# Predictions of a model fitted to DFT (not calculations)

At the ML-r2SCAN+rVV10 level, C3H4NaN7O (Pbca) shows a lattice vibrational free energy at 600 K of 99 meV/atom.

At the ML-DFT (r2SCAN) level, AgYHfS4 (Imma) shows a lattice vibrational free energy at 600 K of -150 meV/atom.

At the ML-DFT (r2SCAN) level, LiSr4Sb3O12 (Im-3m) shows a lattice vibrational free energy at 600 K of -72 meV/atom.

According to ML-DFT (r2SCAN), CuCrS4 (P2/m) has a lattice vibrational free energy at 600 K of -98 meV/atom.

According to ML-DFT (r2SCAN), Hf2Sc4ZnMo3N9 (I4/mmm) has a lattice vibrational free energy at 600 K of -47 meV/atom.

According to ML-r2SCAN+rVV10, Cd3ZnS4 (I-42m) has a lattice vibrational free energy at 600 K of -160 meV/atom.

According to ML-r2SCAN+U, BiCr3(AlO3)4 (R32) has a lattice vibrational free energy at 600 K of -4 meV/atom.

According to ML-r2SCAN+rVV10, Os5As4S6 (P21/c) has a lattice vibrational free energy at 600 K of -89 meV/atom.

According to ML-DFT (r2SCAN), HoMoO4Br (C2/m) has a lattice vibrational free energy at 600 K of -93 meV/atom.

At the ML-DFT (r2SCAN) level, FrSr4Pa2As2P6 (P1) shows a lattice vibrational free energy at 600 K of -175 meV/atom.

At the ML-r2SCAN+U level, Na3SbO6 (R3) shows a lattice vibrational free energy at 600 K of -50 meV/atom.

At the ML-DFT (r2SCAN) level, Cr3Ga2Mo3O12 (P1) shows a lattice vibrational free energy at 600 K of -22 meV/atom.

At the ML-DFT (r2SCAN) level, ZnInAlSe4 (I-4) shows a lattice vibrational free energy at 600 K of -169 meV/atom.

At the ML-DFT (r2SCAN) level, U2TaNbCu2Ag2Se8 (C2) shows a lattice vibrational free energy at 600 K of -203 meV/atom.

At the ML-DFT (r2SCAN) level, Y3Fe2Si4 (C2/m) shows a lattice vibrational free energy at 600 K of -113 meV/atom.

At the ML-DFT (r2SCAN) level, Na3SbO3 (P213) shows a lattice vibrational free energy at 600 K of -102 meV/atom.

According to ML-r2SCAN+U, NaSrGaF6 (P212121) has a lattice vibrational free energy at 600 K of -102 meV/atom.

At the ML-r2SCAN+U level, CsK3Fe4O8 (P-1) shows a lattice vibrational free energy at 600 K of -96 meV/atom.

According to ML-r2SCAN+rVV10, Bi(HPO3)(PO3) (Cc) has a lattice vibrational free energy at 600 K of 4 meV/atom.

According to ML-DFT (r2SCAN), dirubidium carbonate (P21/c) has a lattice vibrational free energy at 600 K of -90 meV/atom.

At the ML-DFT (r2SCAN) level, HgCdZn2S4 (I-42m) shows a lattice vibrational free energy at 600 K of -161 meV/atom.

According to ML-DFT (r2SCAN), K2BeSO (I4/mmm) has a lattice vibrational free energy at 600 K of -106 meV/atom.

At the ML-r2SCAN+rVV10 level, CaSb2S4 (C2) shows a lattice vibrational free energy at 600 K of -160 meV/atom.

According to ML-r2SCAN+U, BaFe(SO4)2 (C2) has a lattice vibrational free energy at 600 K of -29 meV/atom.